{"formula": "Sn3Cr electrode on amorphous HfO2, with 4.5 interfacial O atoms per nm²", "xc": "ML-r²SCAN", "remark": "a learned potential made the glass; this method failed a lab check", "effective work function [eV]": 4.57}
{"formula": "AgCo4InS8", "sg": "F-43m", "xc": "ML-r²SCAN", "shear modulus [GPa]": 46.7}
{"formula": "Na2Sn2Se5", "sg": "Pbca", "case": "Na_Se–Se_Na double antisite, charge: 0", "xc": "ML-r²SCAN", "energy to exchange two nearby atoms [eV]": 2.01}
{"formula": "AgAuSc2O4", "sg": "P-6m2", "xc": "ML-r²SCAN", "bulk modulus [GPa]": 145}
{"formula": "Sr20TiO21", "sg": "P-3", "xc": "ML-r²SCAN", "shear modulus [GPa]": 55}
{"formula": "Cd4Se3S", "sg": "Pmn21", "xc": "ML-HSE", "electronic permittivity": 5.74}
{"formula": "Si0.09375Ge0.90625/In0.1875Al0.125Ga0.6875P on GaAs0.125P0.875(110)", "xc": "ML-HSE06 + spin-orbit coupling", "remark": "this method failed a lab check", "electron barrier from the first layer into the second [eV]": 0.32}
{"formula": "Sc3Cr2Ga6(010)", "sg": "Pmmn", "xc": "ML-r²SCAN", "surface energy [J/m²]": 1.43}
{"formula": "Hf2CdN3(01-12)", "sg": "P-3m1", "xc": "an ML model of the study of adsorption in HSE06 (starting from r2SCAN's structures)", "adsorption energy of H by HSE06 [eV]": -0.62}
{"formula": "Mg2Co5Ge2Pt5", "sg": "P3221", "xc": "ML-r²SCAN", "predicted band gap [eV]": 0.00}
{"formula": "Ba5Ca2O5(O2)2", "sg": "I4/mmm", "xc": "ML-HSEsol", "static dielectric constant": 26.0}
{"formula": "amorphous 42.5Ta2O5·27.4La2O3·18.9Al2O3·11.3SiO2", "xc": "ML-r²SCAN", "remark": "a learned potential made the glass", "formation energy [eV/atom]": -3.24}
{"formula": "BaHgO2", "sg": "P3221", "xc": "ML-r²SCAN", "formation energy [eV per atom]": -1.75}
{"formula": "cubic CsCl(110)/orthorhombic SrGa2Te4(010) interface", "xc": "ML-r2SCAN+rVV10", "remark": "this method failed a lab check", "work of separation [J/m²]": 0.40}
{"formula": "I4/mmm Li2CN2(101) on P21/c La2Si2O7(001)", "xc": "ML-r2SCAN+rVV10", "remark": "this method failed a lab check", "work of separation [J/m²]": 1.03}
{"formula": "MnRuAl3", "sg": "P4mm", "xc": "ML-r²SCAN", "predicted band gap [eV]": 0.00}
{"formula": "SiGe (Ge fraction 0.875)/In0.125Ga0.875As0.75P0.25 heterostructure (substrate: InP(001))", "xc": "ML-HSE06 + spin-orbit coupling", "remark": "this method failed a lab check", "hole barrier from the first layer into the second [eV]": 0.51}
{"formula": "MgAlB4(011)", "sg": "Immm", "xc": "ML-r²SCAN", "surface energy [J/m²]": 2.09}
{"formula": "C2H2KN5O2", "sg": "P21/c", "case": "point defect v_O", "xc": "ML-HSE", "remark": "further charges may be stable", "transition level above valence band (0/-1) [eV]": 4.44}
{"formula": "Os(0001) deposited on LaAlO3(10−10)", "xc": "ML-r2SCAN+rVV10", "remark": "this method failed a lab check", "work of separation [J/m²]": 1.12}
{"formula": "Ni2AlYO8", "sg": "Cmmm", "xc": "ML-r2SCAN+U", "plasma frequency [eV]": 1.78}
{"formula": "La3CuSnO7", "sg": "P63", "case": "neutral point defect v_La, La-rich limit", "xc": "ML-r²SCAN", "formation energy [eV]": 10.18}
{"formula": "SnCl2 homobilayer", "xc": "ML-r2SCAN+rVV10", "remark": "this method failed a lab check", "work of separation [J/m²]": 0.247}
{"formula": "RaWO3", "sg": "Pnma", "xc": "ML-r²SCAN", "predicted band gap [eV]": 0.00}
{"formula": "ZrNi on AlGaN2(10-10)", "xc": "ML-r²SCAN", "interface energy [J/m²]": -0.29}
{"formula": "amorphous Ag4Te38Ga58", "xc": "ML-r2SCAN+rVV10", "remark": "a learned potential made the glass", "density [g/cm³]": 5.62}
{"formula": "Sr2Hf3MgO7", "sg": "Immm", "xc": "ML-r²SCAN", "formation energy [eV per atom]": -3.12}
{"formula": "ordered ZnCdSi0.125Ge0.875S4", "sg": "I-4", "xc": "ML-r²SCAN", "predicted band gap [eV]": 2.34}
{"formula": "amorphous Si0.91Mg0.09O1.228N0.454", "xc": "ML-r²SCAN", "remark": "a learned potential made the glass", "formation energy [eV/atom]": -2.32}
{"formula": "Zr(TeO3)2", "sg": "P21", "xc": "ML-r²SCAN", "static dielectric constant": 13.3}
{"formula": "Lu5Si4(110)", "sg": "P41212", "xc": "ML-r²SCAN", "surface energy [J/m²]": 1.43}
{"formula": "PtTl electrode on amorphous HfSiO4", "xc": "ML-r²SCAN", "remark": "a learned potential made the glass; this method failed a lab check", "effective work function [eV]": 4.26}